| Compound | Symmetry | Case | Theory | Remark | Result |
|---|---|---|---|---|---|
| R-3m Sr3V2O8(0001)/Pnna BiNbS4(010) | - | - | ML-r²SCAN+rVV10 | this method failed a lab check | work of separation 0.5 J/m² |
| Ti6Ir5Pt intermetallic | C2/m, No. 12 | (001) surface | ML-r2SCAN meta-GGA | - | surface energy 2.3 J/m² |
| In0.1875Al0.8125As–Al0.4375Ga0.5625As heterointerface (substrate: GaAs(001)) | - | - | ML-HSE06 + SOC | this method failed a lab check | hole barrier from the first layer into the second -0.1 eV |
| Cu2GaAlTe4 (copper gallium aluminum telluride) | I-4, No. 82 | Ni substituting for Ga | ML-DD-RSH-CAM | further charges may be stable | transition level above valence band (+1/0) 0.0 eV |
| FeCoB2 | Pmc21 | (011) surface | ML-r2SCAN meta-GGA | - | surface energy 2.4 J/m² |
| Cs3KBi2O5 | Cm | - | ML-r²SCANh | - | electronic permittivity 3.2 |
| K2Cs2Gd4Nb2O13 | C2/c, No. 15 | - | ML-r2SCAN meta-GGA | - | hole mass 6 m_e |
| (102)-oriented Sr4Ge3O10 surface | Pmna, No. 53 | - | ML-r2SCAN meta-GGA | - | ionization potential 5.1 eV |